Calculated results with some random noise added

With approximate HSE06, we obtain for a vacancy on the C sublattice immediately neighbouring the H interstitial in 4H-SiC a ε(+1/0) measured down from the conduction band edge of 1.42 eV.

Calculations on W on the Hf site next to an O interstitial in Hf0.5Zr0.5O2 in hafnia's polar orthorhombic form, with Hf and Zr in alternate (001) planes with approximate HSE06 (remark: W_Hf–O_i(-5) may not be converged; some electrons of W_Hf–O_i(-5) may be the host's own; W_Hf–O_i(-6) may not be converged; some electrons of W_Hf–O_i(-6) may be the host's own) yield a transition level below conduction band (-5/-6) of 0.48 eV.

Calculations on a vacant O site in rock-salt MgO with approximate HSE06 yield a ε(+1/0) measured down from the conduction band edge of 2.94 eV.

Calculations on N substituting for Te paired with a Zn vacancy in zinc-blende ZnTe with approximate HSE06 (remark: N_Te–v_Zn can rearrange into a lower defect) yield a 0/-1 level below the conduction band minimum of 1.63 eV.